Machine-learning estimates for known or invented materials (not first-principles results):

ML-DFT-r2SCAN gives Mn2Co3Ni3B8 (Pbcm) a bulk modulus of 245 GPa. ML-r2SCAN+rVV10 gives C₈H₁₄N₄O₆P₂ (P1̄) a mean electron effective mass of 5.9 electron masses. ML-DFT-r2SCAN gives La6Co6Ni3PdRh5 (Pn-3m) a plasma frequency of 2.36 eV. ML-DD-RSH-CAM predicts that P incorporated on the F sublattice in LiTaF₆ (R3̄) (remark: further charges may be stable) has a transition level above valence band (0/-1) of 8.47 eV. ML-r2SCAN+rVV10 predicts that a (112̄0) slab of CdAlPSe (R3m) has an ionization potential of 5.95 eV. ML-DFT-r2SCAN predicts that the (001) surface of SrGdPd2O4 (P4/mmm) has a work function of 1.93 eV. ML-r2SCAN with HSE06 band edges predicts that WN on α-Ga2O3(0001) (remark: this method failed a lab check) has an electron barrier of 1.04 eV. ML-DFT-r2SCAN predicts that amorphous Hf₀.₇₂Si₀.₁₈Al₀.₁O₀.₇₈N₀.₇₈ (remark: a learned potential made the glass) has a static dielectric constant of 19.7. ML-PBEsol+U gives Li₂Mg₂Te₃ (Cmcm) (remark: without LO-TO splitting) a highest zone-center phonon frequency of 356 cm⁻¹. ML-DFT-PBEsol gives a (001) slab of Nb₃Th₄N₈ (I4/mmm) a surface energy of 1.38 J/m². ML-r2SCAN with HSE06 band edges gives the Er₅Si₃/Si (110) interface (remark: this method failed a lab check; 4f levels left out) an electron barrier of 0.36 eV. ML-r2SCAN+U gives Mg₂V₂O₇ (P2₁/c) a bulk modulus of 102 GPa. ML-DFT-HSE06 predicts that a (011̄) slab of AuPS₄ (P1̄) (from the bulk band edges) has an ionization potential of 6.39 eV. ML-DFT-r2SCAN predicts that ZrOTe (P4/nmm) (remark: without LO-TO splitting) has a highest zone-center phonon frequency of 547 cm⁻¹. ML-r2SCAN+rVV10 with HSE06 band edges gives F incorporated on the S sublattice in Er₂S₃ (Pnma) (remark: further charges may be stable; 4f levels left out) a transition level above valence band (0/-1) of 1.82 eV. ML-HSE06+SOC predicts that the GaAsSb (Sb fraction 0.9375)/MgS heterojunction, strained to Al₀.₈₇₅Ga₀.₁₂₅As (001) (remark: this method failed a lab check) has a hole barrier from the first layer into the second of 2.54 eV.